formula, theory, remark, volumetric mass density [g/cc]
"zirconium-nickel-nitrogen glass (26 at.% Zr, 15 at.% Ni and 59 at.% N)", ML-DFT (r2SCAN), a learned potential made the glass, 5.66
"germanium-arsenic-selenium glass (10 at.% Ge, 66 at.% As and 24 at.% Se)", ML-r2SCAN+rVV10, a learned potential made the glass, 4.64
"amorphous Zn–Sr–Ba–O–N (35.7 at.% Zn, 8.8 at.% Sr, 7.3 at.% Ba, 41 at.% O and 7.2 at.% N)", ML-r2SCAN+rVV10, a learned potential made the glass, 5.33
(Ge₀.₇₇Si₀.₂₃)O₂ glass, ML-r2SCAN+rVV10, a learned potential made the glass, 3.30
"indium-germanium-tellurium glass (24 at.% In, 26 at.% Ge and 50 at.% Te)", ML-r2SCAN+rVV10, a learned potential made the glass, 5.72
"glassy cobalt-gallium-boron (76 at.% Co, 11 at.% Ga and 13 at.% B)", ML-DFT (r2SCAN), a learned potential made the glass, 8.48
Al₁₈.₂Ti₁₁.₆Hf₆.₅O₆₃.₆ glass, ML-r2SCAN+rVV10, a learned potential made the glass, 4.83
"germanium-tellurium-sulfur glass (44 at.% Ge, 29 at.% Te and 27 at.% S)", ML-r2SCAN+rVV10, a learned potential made the glass, 4.57
Si₂₄.₈Ti₇.₁Ca₂O₆₆ glass, ML-r2SCAN+rVV10, a learned potential made the glass, 2.50
amorphous Si51Zn49 oxide, ML-r2SCAN+rVV10, a learned potential made the glass, 3.55
amorphous B59Si41 oxynitride with 32% N, ML-r2SCAN+rVV10, a learned potential made the glass, 2.13
amorphous Sb91W9 oxynitride with 22% N, ML-r2SCAN+rVV10, a learned potential made the glass, 5.97
Al₂₈.₇Si₆Ba₅.₂O₆₀.₂ glass, ML-r2SCAN+rVV10, a learned potential made the glass, 3.34
Zr₁₅.₇P₈Ta₇.₁O₆₉.₂ glass, ML-r2SCAN+rVV10, a learned potential made the glass, 5.13
Si₁₇.₅B₁₁.₃Al₁₀.₁O₄₈.₈N₁₂.₂ glass, ML-r2SCAN+rVV10, a learned potential made the glass, 2.42
Sn₂₅.₄Zn₇.₅Ge₂.₉O₆₄.₂ glass, ML-r2SCAN+rVV10, a learned potential made the glass, 6.29